Output of a DFT surrogate (not first-principles results):

Crystal & Symmetry & Case & Theory & Remark & Result \\
\hline
a-YHfO$_{x}$N$_{y}$ (Y:Hf = 61:39, O:N = 59:41) & - & - & ML-DFT (r2SCAN) & a learned potential made the glass & zero-frequency dielectric constant 21 \\
TaNbNi & Fmmm & - & ML-DFT (r2SCAN) & - & ħω_p 4.2 eV \\
Mg1 O3 Ti1 & R3c & Cu interstitial defect (Cu$_\text{i}$) & ML-r²SCAN with HSE06 band edges & further charges may be stable & donor level (0/+1) above E$_{v}$ 4.4 eV \\
amorphous Al80Y12Mo8 oxynitride with 50% N & - & - & ML-r²SCAN+rVV10 & a learned potential made the glass & ΔE$_{form}$ -2.3 eV/atom \\
Zr4InC3 & P63/mmc & (0001) surface & ML-RPBE & - & ΔE_OH* (RPBE) -2.5 eV \\
a-Pb$_{0.36}$Ga$_{0.33}$Sn$_{0.27}$In$_{0.04}$O$_{1.455}$ & - & - & ML-r²SCAN+rVV10 & a learned potential made the glass & ΔE$_{form}$ -1.7 eV/atom \\
B4 O14 Sr5 Te1 & P2$_{1}$ & - & ML-DFT (r2SCAN) & - & high-frequency relative permittivity 3.0 \\
Ag4 Fe1 S4 & I-42m & (102) face & ML-DFT (r2SCAN) & - & surface energy σ 0.3 J/m2 \\
Al3Ga5Fe2O15 & P-1 & - & ML-r²SCAN+U & without LO-TO splitting & highest phonon wavenumber at q = 0 (without LO–TO splitting) 816 1/cm \\
Ba$_{2}$ZnSb$_{2}$ (110) [Ibam] on a Li$_{2}$O (111) [Fm-3m] substrate, coincidence cell 2 & - & - & ML-r²SCAN+rVV10 & this method failed a lab check & work of separation (WoS) 0.3 J/m2 \\
In3 Sn1 Sr4 & Pmm2 & - & ML-DFT (r2SCAN) & - & B$_{0}$ 31 GPa \\
Np1 Rb2 S4 Y1 & P2/m & (001) face & ML-r²SCAN+rVV10 & - & ionization potential (IP) 1.3 eV \\
Fe1 Ga1 Rh6 & C2/m & - & ML-DFT (r2SCAN) & - & ħω_p 3.0 eV \\
HfSiS contact to 1L-GeS & - & - & ML-r²SCAN+rVV10 & - & unrelaxed interfacial cleavage energy 0.3 J/m2 \\
KNdS$_{2}$ (10-14) [R-3m] grown on ZnS (100) [F-43m] & - & - & ML-r²SCAN+rVV10 with HSE06 band edges & 4f levels left out & valence band offset of KNdS$_{2}$ with respect to ZnS -0.4 eV \\
a-Zn$_{0.4}$W$_{0.27}$Sn$_{0.17}$In$_{0.16}$O$_{1.79}$ & - & - & ML-DFT (r2SCAN) & a learned potential made the glass & zero-frequency dielectric constant 14 \\